Machine-learning estimates, not calculations

R-3m RbLaSe2(0001) covered by Im-3m Na(110); estimated r2SCAN+rVV10 (remark: this method failed a lab check: work of separation); ideal work of separation: 0.4 J m-2